Ga2GeSe (space group I-42d) / ML-DFT-r2SCAN (remark: without LO-TO splitting) / top optical phonon 288 cm-1
CsVSe2 (space group R-3m) / ML-r2SCAN+U (remark: without LO-TO splitting) / top optical phonon 260 cm-1
K4AtO5 (space group I4) / ML-DFT-r2SCAN (remark: without LO-TO splitting) / top optical phonon 596 cm-1
Mg2Rb2K2CsCl9 (space group P21/m) / ML-r2SCAN+rVV10 (remark: without LO-TO splitting) / top optical phonon 377 cm-1
Ni2GeSe4 (space group Fd-3m) / ML-PBEsol+U (remark: without LO-TO splitting) / top optical phonon 271 cm-1
Ca3SiO5 (space group R3m) / ML-DFT-r2SCAN (remark: without LO-TO splitting) / top optical phonon 977 cm-1
YZrNbO6 (space group P-31c) / ML-DFT-r2SCAN (remark: without LO-TO splitting) / top optical phonon 746 cm-1
strontium zinc telluride Sr3ZnTe4 (space group P-43m) / ML-r2SCAN+rVV10 (remark: without LO-TO splitting) / top optical phonon 161 cm-1
BaLi2HgI6 (space group Pc) / ML-DFT-r2SCAN (remark: without LO-TO splitting) / top optical phonon 262 cm-1
Sr2RuO4 (space group Pbam) / ML-DFT-r2SCAN (remark: without LO-TO splitting) / top optical phonon 614 cm-1
CuTe (space group R-3m) / ML-r2SCAN+rVV10 (remark: without LO-TO splitting) / top optical phonon 207 cm-1
magnesium zinc telluride Mg3ZnTe4 (space group Pmn21) / ML-r2SCAN+rVV10 (remark: without LO-TO splitting) / top optical phonon 271 cm-1
yttrium telluride YTe2 (space group Pnma) / ML-DFT-r2SCAN (remark: without LO-TO splitting) / top optical phonon 175 cm-1
Zr2Ta3Br9O7 (space group P-1) / ML-r2SCAN+rVV10 (remark: without LO-TO splitting) / top optical phonon 867 cm-1
iron aluminum niobium oxide FeAlNb2O8 (space group P-1) / ML-r2SCAN+U (remark: without LO-TO splitting) / top optical phonon 871 cm-1
ReMgSe2S (space group R-3) / ML-DFT-r2SCAN (remark: without LO-TO splitting) / top optical phonon 395 cm-1
Zr2In3 intermetallic (space group P4/m) / ML-DFT-r2SCAN (remark: without LO-TO splitting) / top optical phonon 201 cm-1
RbMgF3 (space group Pnma) / ML-DFT-r2SCAN (remark: without LO-TO splitting) / top optical phonon 499 cm-1
NaCa2ScO4 (space group I4/mmm) / ML-PBE0 (remark: without LO-TO splitting) / top optical phonon 513 cm-1
CaGa2P4O14 (space group P-1) / ML-DFT-r2SCAN (remark: without LO-TO splitting) / top optical phonon 1243 cm-1
C16H16N2O4Se (space group P21) / ML-DFT-r2SCAN (remark: without LO-TO splitting) / top optical phonon 3248 cm-1
magnesium titanium oxide Mg3Ti2O6 (space group P1) / ML-r2SCAN+U (remark: without LO-TO splitting) / top optical phonon 656 cm-1
calcium lead titanium oxide CaPbTi2O6 (space group Pmc21) / ML-DFT-r2SCAN (remark: without LO-TO splitting) / top optical phonon 802 cm-1
Tl2U3O14Te2 (space group I212121) / ML-DFT-r2SCAN (remark: without LO-TO splitting) / top optical phonon 863 cm-1